| Formula | Space group | Functional | Remark | Highest Γ-point phonon frequency [cm^-1] |
|---|---|---|---|---|
| triclinic GeNbO4 | P-1 | ML-r²SCANh | without LO-TO splitting | 907 |
| ZrS4 | Cc | ML-r²SCAN+rVV10 | without LO-TO splitting | 556 |
| trigonal Ga2CrF9 | P-3m1 | ML-r²SCAN+U | without LO-TO splitting | 703 |
| rhombohedral La4In2CuPd5 | R3m | ML-r2SCAN meta-GGA | without LO-TO splitting | 166 |
| YWO4 | C2/c | ML-r2SCAN meta-GGA | without LO-TO splitting | 820 |
| BaCa(O2)2 | P4/mbm | ML-r2SCAN meta-GGA | without LO-TO splitting | 940 |
| Ta3AsTe3 | P63/m | ML-r2SCAN meta-GGA | without LO-TO splitting | 245 |
| tetragonal Ca2NiF6 | P42/mnm | ML-r²SCAN+U | without LO-TO splitting | 502 |
| triclinic Cs3As4OBr2Cl4F7 | P1 | ML-HSE06 hybrid DFT | without LO-TO splitting | 806 |
| triclinic BaLa2Al2TeO9 | P-1 | ML-r²SCAN0 | without LO-TO splitting | 846 |
| Ca8La3Ru3C8 | Cc | ML-r2SCAN meta-GGA | without LO-TO splitting | 1188 |
| Tl2WY4O12 | P1 | ML-r2SCAN meta-GGA | without LO-TO splitting | 752 |
| tetragonal BaCaMo2O8 | I-4m2 | ML-r2SCAN meta-GGA | without LO-TO splitting | 935 |
| monoclinic NdY3O6 | P21/m | ML-r2SCAN meta-GGA | without LO-TO splitting | 611 |
| Ag3FeV2O8 | C2/c | ML-r²SCAN+U | without LO-TO splitting | 887 |
| triclinic HgAs2S4 | P1 | ML-r2SCAN meta-GGA | without LO-TO splitting | 400 |
| monoclinic Zn2HfGe3 | P21/m | ML-r²SCAN+rVV10 | without LO-TO splitting | 244 |
| monoclinic K3InS3 | P21/c | ML-r²SCAN+rVV10 | without LO-TO splitting | 341 |
| orthorhombic Ho2ZnS4 | Pnma | ML-r2SCAN meta-GGA | without LO-TO splitting | 367 |
| Zr6CN2 | P42/mnm | ML-r2SCAN meta-GGA | without LO-TO splitting | 591 |
| rhombohedral Ta4SnS8 | R3m | ML-HSEsol | without LO-TO splitting | 414 |
| Rb3Mn4Fe2F17 | Pnma | ML-r²SCAN+U | without LO-TO splitting | 557 |
| orthorhombic SrMnGeO5 | Pbam | ML-r²SCAN+U | without LO-TO splitting | 792 |
| rhombohedral ZnTa2O6 | R3 | ML-HSEsol | without LO-TO splitting | 950 |